Machine-learning estimates, not calculations

{"formula": "trigonal Co2AlSi2(01-11)/fluorite-type NiSi2(111) interface", "xc": "ML-predicted r2SCAN+rVV10", "work of separation W_sep [J m⁻²]": 2.3}